Estimates, from a fitted model

# ML-estimated ΔH_f [eV atom⁻¹]; ML-estimated shear modulus [GPa]; ML-estimated Debye temperature Θ_D [K]; ML-estimated total thermal conductivity [W/mK]; ML-estimated volume per atom [Å³]
NaFeSe2 | -0.73 10.5 193 2.85 24.5
In2VAsO7 | -1.92 39.0 363 2.53 13.09
Sn3Ag | -0.02 14.2 165 32.4 24.5
RuCu | 0.17 85 392 47.8 12.82
RuRb2F6 | -2.56 12.4 221 1.27 16.58
PrNaCs2F6 (Fm-3m, No. 225) | -3.56 18.7 245 0.92 19.28